Surrogate-model predictions

- cubic SnF3(111)/4H SiC(0001)B stack: ML-r2SCAN+rVV10 work of separation 1.83 J/m²
- hexagonal MoC(10-10)/half-Heusler ZrCoBi(100) stack: ML-r2SCAN+rVV10 (remark: this method failed a lab check: work of separation) work of separation 3.48 J/m²
- orthorhombic NiGe(011)/orthorhombic Ru5Si3(010) stack: ML-r2SCAN+rVV10 work of separation 3 J/m²
- cubic ZrMo2(100)/orthorhombic CuSe2(101) stack: ML-r2SCAN+rVV10 work of separation 4.32 J/m²
- P6/mmm AlB2(0001) on Fm-3m Na2Te(111): ML-r2SCAN+rVV10 (remark: this method failed a lab check: work of separation) work of separation 0.43 J/m²
- cubic LaRh2(110)/hexagonal CdSe(11-20) stack: ML-r2SCAN+rVV10 (remark: this method failed a lab check: work of separation) work of separation 1.74 J/m²
- P6/mmm HfB2(10-11) on P63/mmc Zr(0001): ML-r2SCAN+rVV10 work of separation 4.4 J/m²
- tetragonal Ba2Nb5O9(001)/cubic HfRu(100) stack: ML-r2SCAN+rVV10 work of separation 2.44 J/m²
- tetragonal VNi3(001)/cubic Rb2PtCl6(111) stack: ML-r2SCAN+rVV10 (remark: this method failed a lab check: work of separation) work of separation 1.31 J/m²
- tetragonal LaOF(100)/cubic ZrO2(110) stack: ML-r2SCAN+rVV10 work of separation 1.41 J/m²
- P-3m1 Ta2C(0001) on P-421c Pd4S(001): ML-r2SCAN+rVV10 work of separation 5.27 J/m²
- cubic Laves phase YNi2(110)/ferroelectric orthorhombic HfO2(110) stack: ML-r2SCAN+rVV10 (remark: this method failed a lab check: work of separation) work of separation 2.64 J/m²
- hexagonal PtSn(10-10)/orthorhombic TaVO5(100) stack: ML-r2SCAN+rVV10 (remark: this method failed a lab check: work of separation) work of separation 0.47 J/m²
- F-43m BP(110) on Pnma NdGaO3(100): ML-r2SCAN+rVV10 work of separation 2.1 J/m²
- tetragonal Sn(100)/rhombohedral GeSb2Te4(0001) stack: ML-r2SCAN+rVV10 (remark: this method failed a lab check: work of separation) work of separation 0.39 J/m²
- Ce(111) in contact with Ti2N(101): ML-r2SCAN+rVV10 (remark: this method has passed no lab check, and failed one on pairs that react) work of separation 2.86 J/m²